Machine-learning estimates, not calculations

At the ML-HSE06 level, the F interstitial complexed with Sc substituting for Hf in polar orthorhombic HfO2 (Pca2_1) shows an E_bind (Sc_Hf^{-} + F_i^{0} -> (Sc_Hf–F_i)^{-}, energy cost of separating the pair) of 0.24 eV.